Estimates for ideal, clean interfaces

cubic Na2O(110)/tetragonal Cu2ZnGeS4(001) interface by ML-predicted r²SCAN+rVV10 => work of separation (WoS) 0.91 J/m^2
C2/c Nb$_{2}$O$_{5}$(001)/P3$_{1}$21 BeF$_{2}$(10$\bar{1}$1) junction by ML-predicted r²SCAN+rVV10 => work of separation (WoS) 0.89 J/m^2
Cmcm CaTi$_{2}$O$_{4}$(001)/Pm$\bar{3}$m HfRu(100) junction by ML-predicted r²SCAN+rVV10 => work of separation (WoS) 2.6 J/m^2
Fm$\bar{3}$m ThGe(100)/Im$\bar{3}$m W(100) junction by ML-predicted r²SCAN+rVV10 => work of separation (WoS) 3.53 J/m^2
Pm$\bar{3}$m LiTl(100)/I4/m Ti$_{4}$O$_{5}$(100) junction by ML-predicted r²SCAN+rVV10 => work of separation (WoS) 1.56 J/m^2
Pmc2$_{1}$ InGaN$_{2}$(100) [wurtzite (11-20)]/Pnma CaZrO$_{3}$(010) junction by ML-predicted r²SCAN+rVV10 => work of separation (WoS) 2.55 J/m^2
I4/mcm Nb$_{5}$Ge$_{3}$(110)/P3$_{1}$21 GeO$_{2}$(10$\bar{1}$0) junction by ML-predicted r²SCAN+rVV10 (remark: this method failed a lab check: work of separation) => work of separation (WoS) 3.37 J/m^2
I4/mmm Sr$_{2}$ZnN$_{2}$(001)/Fm$\bar{3}$m SrS(100) junction by ML-predicted r²SCAN+rVV10 => work of separation (WoS) 0.47 J/m^2
Pm$\bar{3}$m HoRh(110)/Fddd Ag$_{2}$SO$_{4}$(011) junction by ML-predicted r²SCAN+rVV10 (remark: this method failed a lab check: work of separation) => work of separation (WoS) 2.54 J/m^2
P-3m1 MgBe2N2(10-11) on Fd-3m C(100) by ML-predicted r²SCAN+rVV10 => work of separation (WoS) 2.11 J/m^2
C2/m TaTe$_{2}$(20$\bar{1}$)/Fm$\bar{3}$m CaF$_{2}$(111) junction by ML-predicted r²SCAN+rVV10 (remark: this method failed a lab check: work of separation) => work of separation (WoS) 0.27 J/m^2
Pm$\bar{3}$m YbPd(110)/R$\bar{3}$m PtCoO$_{2}$(0001) junction by ML-predicted r²SCAN+rVV10 => work of separation (WoS) 4.24 J/m^2
Fd-3m NdPt2(111) on Fm-3m Th(111) by ML-predicted r²SCAN+rVV10 => work of separation (WoS) 3.07 J/m^2
I4/mmm In(101)/R$\bar{3}$m NaInS$_{2}$(10$\bar{1}$1) junction by ML-predicted r²SCAN+rVV10 (remark: this method failed a lab check: work of separation) => work of separation (WoS) 0.44 J/m^2
I4/mcm Ta2Ni(110) on R-3m KLaO2(0001) by ML-predicted r²SCAN+rVV10 (remark: this method failed a lab check: work of separation) => work of separation (WoS) 0.59 J/m^2
Ccce AuSn$_{4}$(010)/I4/mmm TaNi$_{2}$(001) junction by ML-predicted r²SCAN+rVV10 => work of separation (WoS) 2.71 J/m^2
film of Ag(111) on NiSi$_{2}$(110) by ML-predicted r²SCAN+rVV10 (remark: this method has passed no lab check, and failed one on pairs that react) => interfacial cleavage energy 2.07 J/m^2
Pnma Cr$_{3}$C$_{2}$(001)/Ibam SiS$_{2}$(010) junction by ML-predicted r²SCAN+rVV10 (remark: this method failed a lab check: work of separation) => work of separation (WoS) 1.74 J/m^2
film of Ca(001) on LaInO$_{3}$(001) by ML-predicted r²SCAN+rVV10 (remark: this method failed a lab check: a work of adhesion's change between two substrates) => interfacial cleavage energy 2.4 J/m^2
Cmc2$_{1}$ Ca$_{3}$Ti$_{2}$O$_{7}$(100)/Fm$\bar{3}$m NaCl(100) junction by ML-predicted r²SCAN+rVV10 => work of separation (WoS) 0.97 J/m^2
P63/mmc NiSb(10-11) on Pm-3m TiRu(111) by ML-predicted r²SCAN+rVV10 => work of separation (WoS) 3.77 J/m^2
P6$_{3}$/mmc Dy(0001)/Fd$\bar{3}$m NdPt$_{2}$(110) junction by ML-predicted r²SCAN+rVV10 => work of separation (WoS) 3.45 J/m^2
I$\bar{4}$2m V$_{3}$S(110)/Fm$\bar{3}$m NdSe(100) junction by ML-predicted r²SCAN+rVV10 => work of separation (WoS) 1.85 J/m^2
P-62m TaN(10-11) on P-43m Cu3NbS4(110) by ML-predicted r²SCAN+rVV10 (remark: this method failed a lab check: work of separation) => work of separation (WoS) 1.44 J/m^2
Pm$\bar{3}$m Ni$_{3}$Ge(110)/I4$_{1}$/amd Zr$_{9}$S$_{2}$(101) junction by ML-predicted r²SCAN+rVV10 => work of separation (WoS) 4.56 J/m^2
P6$_{3}$mc GaN(11$\bar{2}$0)/Cmc2$_{1}$ Ca$_{3}$Ti$_{2}$O$_{7}$(100) junction by ML-predicted r²SCAN+rVV10 => work of separation (WoS) 2.35 J/m^2
Cu(001) on AlN(11−20) (wurtzite structure) by ML-predicted r²SCAN+rVV10 (remark: this method failed its lab check) => interfacial cleavage energy 1.86 J/m^2
R-3m MoB2(10-11) on I41/amd Sn(100) by ML-predicted r²SCAN+rVV10 => work of separation (WoS) 2.51 J/m^2
I4/mmm Cs$_{2}$HgO$_{2}$(110)/C2/m Y$_{2}$Si$_{2}$O$_{7}$(110) junction by ML-predicted r²SCAN+rVV10 => work of separation (WoS) 0.95 J/m^2
Fd$\bar{3}$m YNi$_{2}$(111)/Fm$\bar{3}$m La(100) junction by ML-predicted r²SCAN+rVV10 => work of separation (WoS) 2.36 J/m^2
Pnma SrZrO$_{3}$(010)/Pna2$_{1}$ BiInO$_{3}$(110) junction by ML-predicted r²SCAN+rVV10 => work of separation (WoS) 1.47 J/m^2
Sb(0001) on LaAlO3(11−20) (rhombohedral perovskite structure) by ML-predicted r²SCAN+rVV10 (remark: this method failed a lab check: a work of adhesion's change between two substrates) => interfacial cleavage energy 0.38 J/m^2